Estimates, from a fitted model

# ML-estimated E_g [eV]; ML-estimated enthalpy of formation [eV/atom]; ML-estimated Debye temperature [kelvin]
AgAlHg2Se4 is 0.97, -0.47, 165
Zn0.45Cd2.55P2 is 0.79, -0.23, 234
Ca3.2Sm0.8Bi3 is 0.25, -1.04, 192
Tl4P2S11 is 2.31, -0.33, 158
NdI5Se2O8 (#14) is 2.42, -1.07, 172
Cu0.2Ni0.8O is 2.51, -1.17, 516
CsRb2Pr2Bi3S9 is 1.55, -1.27, 199
Sn2ScF7 is 4.54, -3.06, 231
Pb0.4Ca0.3Sr0.3Mo0.9W0.1O4 is 3.49, -2.31, 307
AlBFe2O6 (#148) is 2.33, -2.37, 688
ReH4 is 3.67, 0.14, 344
Re3.6Ga0.4P6S3 is 0.88, -0.48, 359
Cd0.3Be0.7Se is 3.46, -0.83, 312
ZnAl0.7Ga1.3O4 is 5.11, -2.50, 610
CuYEuS3 is 1.93, -1.95, 282
VP2H4S9 is 1.91, -0.40, 237
Ca3Fe2O5Cl1.4I0.6 is 2.03, -2.50, 371
K0.8Fe1.6Se1.84S0.16 is 0.59, -0.74, 187
Bi2Ag2Ga2O3Cl8 is 2.80, -1.22, 162
Rb2La2Sb2S9 is 2.30, -1.28, 205
Sn0.57Ca0.43S is 1.63, -1.32, 276
SnPr2Se5 is 0.84, -1.52, 232
Pt0.97Sb2Ti0.03 is 0.17, -0.53, 281
Zn0.98Ni0.02O is 3.33, -1.80, 422
Bi2Se2O is 0.64, -0.65, 178
SnTl2As2O6 is 2.93, -1.35, 227
HgCl0.7Br0.3 is 3.05, -0.63, 114
Pr2S0.25Te0.75O2 is 2.49, -3.26, 283
AgTaTl2Te4 is 0.95, -0.30, 107
Ba2Ca2As2O is 1.26, -1.85, 259
AlSb0.13As0.87 is 1.86, -0.54, 373
C4.2Mn0.4Pd0.6 is 1.94, 0.27, 470